Ca2YZr3Ta3S15 in C222
functional: ML-r2SCAN+rVV10
C66: 32.1 GPa

HfNi2P3 in P4_2mc
functional: ML-r²SCAN
C66: 77.0 GPa

Tb(OLi)2Br in P21/m
functional: ML-r²SCAN
C66: 37.2 GPa

Ba2CaCu3O6 in P4/mmm
functional: ML-r²SCAN
C66: 84.3 GPa